Task: estimate the ML-r²SCAN with HSE06 band edges result for a lanthanum-site vacancy in Rb3LaNp2O9 (P-3m1) (under the most favorable growth conditions for the defect) (remark: further charges may be stable).
Answer: formation energy (EF = Eg/2) 2.68 eV

Task: estimate the ML-RPBE result for the (110) surface plane of HfTi2Ge (P42/n).
Answer: DFT-RPBE adsorption energy E_ads of H -0.95 eV